# Predictions of a model fitted to DFT

F-43m InSb(110)/F-43m AlP(110) interface by ML-r²SCAN+rVV10 with HSE06 band edges -> valence band step from AlP to InSb 1.22 eV
orthorhombic Mg2MoNi9 (Imm2, no. 44) by ML-DFT (r2SCAN) -> formation enthalpy -0.05 eV atom⁻¹